{"formula": "AgCl(100)/BiI3(01-12) interface", "xc": "ML-r²SCAN+rVV10 with HSE06 band edges", "valence band offset ΔEv (positive if lower in BiI3) [eV]": 0.53}
{"formula": "AgLaOS(001)/InF3(10-14) interface", "xc": "ML-r²SCAN+rVV10 with HSE06 band edges", "valence band offset ΔEv (positive if lower in InF3) [eV]": 4.75}
{"formula": "LaCuOS(102)/CuAlS2(110) interface", "xc": "ML-r²SCAN+rVV10 with HSE06 band edges", "valence band offset ΔEv (positive if lower in CuAlS2) [eV]": 0.38}
{"formula": "NaTmS2(0001)/Ge(110) interface", "xc": "ML-r²SCAN+rVV10 with HSE06 band edges", "remark": "4f levels left out", "valence band offset ΔEv (positive if lower in Ge) [eV]": -0.50}
{"formula": "CuRhO2(10-14)/CsF(100) interface", "xc": "ML-r²SCAN+rVV10 with HSE06 band edges", "valence band offset ΔEv (positive if lower in CsF) [eV]": 3.06}
{"formula": "Cu2CdSiTe4(110)/hexagonal MoS2(0001) interface, fit 2", "xc": "ML-r²SCAN+rVV10 with HSE06 band edges", "valence band offset ΔEv (positive if lower in MoS2) [eV]": 0.70}
{"formula": "CdSnP2(101)/SnO(001) interface", "xc": "ML-r²SCAN+rVV10 with HSE06 band edges", "valence band offset ΔEv (positive if lower in SnO) [eV]": -0.38}
{"formula": "Pnma CaTiO3(010) on C2/m Gd3BiO3(100)", "xc": "ML-r²SCAN+rVV10 with HSE06 band edges", "remark": "4f levels left out", "valence band offset ΔEv (positive if lower in Gd3BiO3) [eV]": -4.30}
{"formula": "SrSiO3(10-1)/hexagonal MoTe2(0001) interface", "xc": "ML-r²SCAN+rVV10 with HSE06 band edges", "valence band offset ΔEv (positive if lower in MoTe2) [eV]": -3.16}
{"formula": "Sb2Te3(0001)/CaPdF6(01-12) interface", "xc": "ML-r²SCAN+rVV10 with HSE06 band edges", "valence band offset ΔEv (positive if lower in CaPdF6) [eV]": 3.74}
{"formula": "PdSe2(001)/BaO(100) interface", "xc": "ML-r²SCAN+rVV10 with HSE06 band edges", "valence band offset ΔEv (positive if lower in BaO) [eV]": 0.31}
{"formula": "InP(100)/SrCaSn(100) interface", "xc": "ML-r²SCAN+rVV10 with HSE06 band edges", "valence band offset ΔEv (positive if lower in SrCaSn) [eV]": -0.72}
{"formula": "hexagonal GaN(11-20)/hexagonal MoS2(0001) interface", "xc": "ML-r²SCAN+rVV10 with HSE06 band edges", "valence band offset ΔEv (positive if lower in MoS2) [eV]": -0.66}
{"formula": "P63/mmc BaNiO3(11-20) on F-43m GaAs(110)", "xc": "ML-r²SCAN+rVV10 with HSE06 band edges", "valence band offset ΔEv (positive if lower in GaAs) [eV]": -2.68}
{"formula": "P63/mmc CaIn2P2(10-12) on P2/c ScTaO4(010)", "xc": "ML-r²SCAN+rVV10 with HSE06 band edges", "valence band offset ΔEv (positive if lower in ScTaO4) [eV]": 4.55}
{"formula": "GaAs(100)/NaTmS2(10-14) interface", "xc": "ML-r²SCAN+rVV10 with HSE06 band edges", "remark": "4f levels left out", "valence band offset ΔEv (positive if lower in NaTmS2) [eV]": 2.07}
{"formula": "CaTiO3(100)/LiCoO2(10-14) interface", "xc": "ML-r²SCAN+rVV10 with HSE06 band edges", "valence band offset ΔEv (positive if lower in LiCoO2) [eV]": -1.38}
{"formula": "Fd-3m Si(100) on R-3m Sr3V2O8(01-12)", "xc": "ML-r²SCAN+rVV10 with HSE06 band edges", "valence band offset ΔEv (positive if lower in Sr3V2O8) [eV]": 3.94}
{"formula": "ZrSiO4(110)/TiO2(100) [P4_2/mnm] interface", "xc": "ML-r²SCAN+rVV10 with HSE06 band edges", "valence band offset ΔEv (positive if lower in TiO2) [eV]": -0.82}
{"formula": "c-BN(100)/CaHI(001) interface", "xc": "ML-r²SCAN+rVV10 with HSE06 band edges", "valence band offset ΔEv (positive if lower in CaHI) [eV]": 0.16}
{"formula": "BaSnO3(100)/CdZnTe2(100) [zincblende (110)] interface, fit 2", "xc": "ML-r²SCAN+rVV10 with HSE06 band edges", "valence band offset ΔEv (positive if lower in CdZnTe2) [eV]": -2.36}
{"formula": "Ga4GeO8(20-1)/ZrS2(0001) interface", "xc": "ML-r²SCAN+rVV10 with HSE06 band edges", "valence band offset ΔEv (positive if lower in ZrS2) [eV]": -3.12}
{"formula": "Pb2O3(10-1)/LiF(100) interface, fit 2", "xc": "ML-r²SCAN+rVV10 with HSE06 band edges", "valence band offset ΔEv (positive if lower in LiF) [eV]": 2.99}
{"formula": "Si3Ge(110) [diamond structure (100)]/AlP(110) interface", "xc": "ML-r²SCAN+rVV10 with HSE06 band edges", "valence band offset ΔEv (positive if lower in AlP) [eV]": 1.24}